Surrogate-model predictions

Ir2Si(001) (Pnma) on a HfMo2(100) (Fd-3m) substrate was studied in ML-predicted r²SCAN+rVV10, where its W_sep equals 5.51 J/m². Within ML-predicted r²SCAN+rVV10, Pm-3m NiAl(110) on P4/nmm BiOBr(001) (remark: this method failed a lab check: work of separation) is found to have a W_sep of 0.27 J/m². Within ML-predicted r²SCAN+rVV10, ZrS(001) (P4/nmm) on a SrTl(100) (Pm-3m) substrate is found to have a W_sep of 0.99 J/m². La(0001) (P63/mmc) on a WP2(010) (Cmc21) substrate was studied in ML-predicted r²SCAN+rVV10, where its W_sep equals 2.93 J/m². Fe3Al2Si4(010) (Cmcm) on a Sr3SiO(100) (Pnma) substrate was studied in ML-predicted r²SCAN+rVV10 (remark: this method failed a lab check: work of separation), where its W_sep equals 1.54 J/m². Within ML-predicted r²SCAN+rVV10, NiMnSb(100) (F-43m) on a WSi2(001) (I4/mmm) substrate is found to have a W_sep of 3.33 J/m². W(100) (Im-3m) on a Bi2Te3(0001) (R-3m) substrate was studied in ML-predicted r²SCAN+rVV10 (remark: this method failed a lab check: work of separation), where its W_sep equals 2.16 J/m². Within ML-predicted r²SCAN+rVV10, NiAl(110) (Pm-3m) on an YSi2(10-10) (P6/mmm) substrate is found to have a W_sep of 2.43 J/m². Fm-3m Pd(110) on P63/mmc Ru(10-11) was studied in ML-predicted r²SCAN+rVV10, where its W_sep equals 4.2 J/m². W(110) (Im-3m) on a TiN(100) (Fm-3m) substrate was studied in ML-predicted r²SCAN+rVV10, where its W_sep equals 2.58 J/m². Nb(110) (Im-3m) on a RbO(013) (Immm) substrate was studied in ML-predicted r²SCAN+rVV10 (remark: this method failed a lab check: work of separation), where its W_sep equals 0.31 J/m². Within ML-predicted r²SCAN+rVV10, LiZnN(110) (F-43m) on a TiS3(10-1) (P21/m) substrate is found to have a W_sep of 1.43 J/m².